Estimates for ideal, clean interfaces

[surrogate r2SCAN+rVV10] YZn(100) (Pm-3m) covered by Nb3Ge(110) (Pm-3n): work of separation = 3.5 J/m²
[surrogate r2SCAN+rVV10] LaTaO4(001) (P21/c) covered by Ge(110) (Fd-3m): work of separation = 0.7 J/m²
[surrogate r2SCAN+rVV10] Nd2O2Te(103) (I4/mmm) covered by HfTe3(001) (P21/m) (remark: this method failed a lab check: work of separation): work of separation = 0.6 J/m²
[surrogate r2SCAN+rVV10] Pm-3m Cu3Au(111) on Fm-3m YH2(110): work of separation = 2 J/m²
[surrogate r2SCAN+rVV10] Ba2BiSbO6(11-20) (R-3) covered by Cu(110) (Fm-3m) (remark: this method failed a lab check: work of separation): work of separation = 1.4 J/m²
[surrogate r2SCAN+rVV10] BeSe(110) (F-43m) covered by FeB(001) (Pnma) (remark: this method failed a lab check: work of separation): work of separation = 0.7 J/m²
[surrogate r2SCAN+rVV10] TiO2(110) (P42/mnm) covered by Ti(0001) (P63/mmc) (remark: this method failed a lab check: work of separation): work of separation = 3.8 J/m²
[surrogate r2SCAN+rVV10] TlI(111) (Cmcm) covered by InSe(0001) (P-6m2): work of separation = 0.2 J/m²